Approximate values from a learned model for real and hypothetical materials (not first-principles results)

[ML-DFT-r2SCAN] Mg6Pd2Zn in C2/m, #12: negative ratio of transverse to axial strain = 0.303
[ML-DFT-r2SCAN] Hf3Ir4Pt3Rh2 in P4/mmm, #123: negative ratio of transverse to axial strain = 0.268
[ML-DFT-r2SCAN] As3AuY4 in P63/mmc, #194: negative ratio of transverse to axial strain = 0.283
[ML-r²SCAN+rVV10] La8ON3 in P-4n2: negative ratio of transverse to axial strain = 0.331